Surrogate-model predictions for known or invented materials (not first-principles results)

With ML-r2SCAN, we obtain for Sc4P3As [Cmmm] a mean imaginary part of the interband dielectric function from 800 to 2500 nm of 8.1.